Estimates for ideal, clean interfaces

At the ML-estimated r2SCAN+rVV10 level, orthorhombic Cu2SnTe3 (121) on top of cubic thorium mononitride (100) shows an interface separation energy of 1.61 J/m².

According to ML-estimated r2SCAN+rVV10, zinc-blende aluminum antimonide (110) on top of cubic gallium nitride (110) has an interface separation energy of 1.6 J/m².

At the ML-estimated r2SCAN+rVV10 level, Ru(0001) on HfSi(210) (FeB structure) (remark: this method has passed no lab check, and failed one on pairs that react) shows a work of interfacial separation per unit area of 4.24 J/m².

At the ML-estimated r2SCAN+rVV10 level, P63/mmc VP(10-10) on Pnma CaSc2O4(001) (remark: this method failed a lab check: work of separation) shows an interface separation energy of 1.05 J/m².

At the ML-estimated r2SCAN+rVV10 level, Cr(110) on Re-ended ReB2(0001) (rhenium diboride structure) (remark: this method has passed no lab check, and failed one on pairs that react) shows a work of interfacial separation per unit area of 5.43 J/m².

According to ML-estimated r2SCAN+rVV10, cubic NiMnSb (100) on top of orthorhombic Y3Ge4 (001) has an interface separation energy of 2.59 J/m².

At the ML-estimated r2SCAN+rVV10 level, Fd-3m Ge(111) on P4/nmm PrOI(001) shows an interface separation energy of 0.26 J/m².

At the ML-estimated r2SCAN+rVV10 level, P63/mmc Mo2GaC(0001) on P-3m1 PtSe2(0001) shows an interface separation energy of 2.28 J/m².

According to ML-estimated r2SCAN+rVV10, C15 ScNi2 (100) on top of cubic SrTl (111) has an interface separation energy of 2.04 J/m².

At the ML-estimated r2SCAN+rVV10 level, cubic AuZn (100) on top of pyrochlore bismuth iridate (100) shows an interface separation energy of 2.27 J/m².

At the ML-estimated r2SCAN+rVV10 level, Pb(111) on Si3N4(0001) (β-silicon nitride structure) (remark: this method failed its lab check) shows a work of interfacial separation per unit area of 0.7 J/m².

According to ML-estimated r2SCAN+rVV10, Zn(0001) on SiC(10−10) (4H structure) (remark: this method failed its lab check) has a work of interfacial separation per unit area of 2.01 J/m².

At the ML-estimated r2SCAN+rVV10 level, hexagonal AuSn (10-10) on top of L12 ScRh3 (100) shows an interface separation energy of 2.78 J/m².

According to ML-estimated r2SCAN+rVV10, Rh(111) on TaSi2(0001) (C40 structure) (remark: this method has passed no lab check, and failed one on pairs that react) has a work of interfacial separation per unit area of 5.2 J/m².

According to ML-estimated r2SCAN+rVV10, cubic ZrRh3 (100) on top of tetragonal platinum(II) sulfide (101) (remark: this method failed a lab check: work of separation) has an interface separation energy of 3.01 J/m².

At the ML-estimated r2SCAN+rVV10 level, hcp lutetium (10-10) on top of monoclinic neodymium disulfide (100) (remark: this method failed a lab check: work of separation) shows an interface separation energy of 2.05 J/m².

According to ML-estimated r2SCAN+rVV10, cubic LaPd3 (100) on top of orthorhombic arsenic pentoxide (100) (remark: this method failed a lab check: work of separation) has an interface separation energy of 3.52 J/m².

At the ML-estimated r2SCAN+rVV10 level, orthorhombic YGe3 (010) on top of B2 YAg (100) shows an interface separation energy of 2.92 J/m².

At the ML-estimated r2SCAN+rVV10 level, CrB-type tantalum monoboride (001) on top of trigonal gallium phosphate (0001) (remark: this method failed a lab check: work of separation) shows an interface separation energy of 2.76 J/m².

At the ML-estimated r2SCAN+rVV10 level, tetragonal titanium aluminide (110) on top of B20 PdGa (110) shows an interface separation energy of 3.02 J/m².

At the ML-estimated r2SCAN+rVV10 level, tetragonal germanium dioxide (101) on top of tetragonal manganese(II) fluoride (110) shows an interface separation energy of 1.06 J/m².

At the ML-estimated r2SCAN+rVV10 level, Pnnm Ti2Se(010) on R-3m SmSI(0001) (remark: this method failed a lab check: work of separation) shows an interface separation energy of 0.89 J/m².

According to ML-estimated r2SCAN+rVV10, fcc platinum (111) on top of cubic lanthanum monoselenide (100) has an interface separation energy of 3.07 J/m².

At the ML-estimated r2SCAN+rVV10 level, hexagonal titanium (0001) on top of tetragonal barium triselenide (100) (remark: this method failed a lab check: work of separation) shows an interface separation energy of 3.94 J/m².

According to ML-estimated r2SCAN+rVV10, cubic scandium trialuminide (111) on top of orthorhombic LaRh (001) has an interface separation energy of 2.28 J/m².

According to ML-estimated r2SCAN+rVV10, orthorhombic iron diselenide (001) on top of hexagonal molybdenum disulfide (0001) has an interface separation energy of 0.38 J/m².

According to ML-estimated r2SCAN+rVV10, I4/mcm Ta2Si(211) on I-4 Ti3Ge(110) has an interface separation energy of 3.69 J/m².

According to ML-estimated r2SCAN+rVV10, Pnma NiSi(111) on R-3m RbSmS2(10-14) (remark: this method failed a lab check: work of separation) has an interface separation energy of 1.22 J/m².

According to ML-estimated r2SCAN+rVV10, hexagonal titanium monoselenide (10-10) on top of rhombohedral lanthanum aluminate (01-12) (remark: this method failed a lab check: work of separation) has an interface separation energy of 0.97 J/m².

According to ML-estimated r2SCAN+rVV10, cubic lutetium monosulfide (100) on top of cubic ScNiSb (100) (remark: this method failed a lab check: work of separation) has an interface separation energy of 1.46 J/m².

According to ML-estimated r2SCAN+rVV10, potassium (110) on top of anti-anatase-type dimolybdenum nitride (100) (remark: this method has passed no lab check, and failed one on pairs that react) has a work of interfacial separation per unit area of 0.92 J/m².

At the ML-estimated r2SCAN+rVV10 level, Cmcm InPO4(011) on Fm-3m MgS(100) shows an interface separation energy of 0.98 J/m².